Values estimated by a neural network for known or invented materials.

ML-r2SCAN meta-GGA predicts that a CrSi3 gate electrode on HfSiO4 (remark: a learned potential made the glass; this method failed a lab check) has an effective metal work function of 4.34 eV.
ML-r2SCAN meta-GGA gives a Pd3Pt gate electrode on Al2O3 (remark: a learned potential made the glass; this method failed a lab check) an effective metal work function of 5.06 eV.
ML-r2SCAN meta-GGA gives a Ba3Hf gate electrode on ZrO2 (remark: a learned potential made the glass; this method failed a lab check) an effective metal work function of 3.55 eV.
ML-r2SCAN meta-GGA predicts that a Ca3Pt gate electrode on ZrO2, with 4.5 O/nm² at the interface (remark: a learned potential made the glass; this method failed a lab check) has an effective metal work function of 3.53 eV.
ML-r2SCAN meta-GGA predicts that a crystalline Re3Zn gate electrode on HfO2 (remark: a learned potential made the glass; this method failed a lab check) has an effective metal work function of 4.30 eV.
ML-r2SCAN meta-GGA gives a Ta3Ca gate electrode on SiO2 (remark: a learned potential made the glass; this method failed a lab check) an effective metal work function of 3.02 eV.
ML-r2SCAN meta-GGA predicts that a crystalline MoNb gate electrode on Al2O3 (remark: a learned potential made the glass; this method failed a lab check) has an effective metal work function of 4.11 eV.
ML-r2SCAN meta-GGA predicts that crystalline Ti3Ta on amorphous HfO2 with 2 O/nm² between them (remark: a learned potential made the glass; this method failed a lab check) has an effective metal work function of 3.65 eV.
ML-r2SCAN meta-GGA gives a Ta3Tl gate electrode on ZrO2 (remark: a learned potential made the glass; this method failed a lab check) an effective metal work function of 3.98 eV.
ML-r2SCAN meta-GGA gives a crystalline Nb3HfC4 gate electrode on HfSiO4 (remark: a learned potential made the glass; this method failed a lab check) an effective metal work function of 4.40 eV.
ML-r2SCAN meta-GGA predicts that a NiRh gate electrode on ZrO2, with 2 O/nm² at the interface (remark: a learned potential made the glass; this method failed a lab check) has an effective metal work function of 4.86 eV.
ML-r2SCAN meta-GGA predicts that a crystalline VWN2 gate electrode on HfO2 (remark: a learned potential made the glass; this method failed a lab check) has an effective metal work function of 3.91 eV.
ML-r2SCAN meta-GGA predicts that a Lu3Y gate electrode on SiO2 (remark: a learned potential made the glass; this method failed a lab check) has an effective metal work function of 3.28 eV.
ML-r2SCAN meta-GGA gives a crystalline Pd3Ir gate electrode on Al2O3, with 2 O/nm² at the interface (remark: a learned potential made the glass; this method failed a lab check) an effective metal work function of 5.67 eV.
ML-r2SCAN meta-GGA gives Zn3Hf on amorphous HfO2 with 4.5 O/nm² between them (remark: a learned potential made the glass; this method failed a lab check) an effective metal work function of 3.97 eV.
ML-r2SCAN meta-GGA predicts that a largely disordered CaZr gate electrode on ZrO2 (remark: a learned potential made the glass; this method failed a lab check) has an effective metal work function of 3.52 eV.